Estimates, from a fitted model

# ML-estimated band-gap energy [eV]; ML-estimated Debye temperature θ_D [K]; ML-estimated thermal conductivity [W/(m K)]; ML-estimated Young modulus [GPa]
Cs2NaVBr6 | 2.2 138 0.61 20.4
Ca0.03Mg2.97SiO4F2 | 8.6 702 5.5 174
Li5Ce2BrO5 | 3.2 439 2.40 116
Mg0.24Zn0.76Cu2SnS4 | 1.5 307 2.87 74
CsRbP2S0.75Te7.25 | 1.4 128 0.499 18.2
KFeSe2O6 | 2.6 287 2.28 50
HoCrN3 | 1.4 474 6.5 209
K(SbS2)2 (P-1) | 1.9 188 1.09 27.7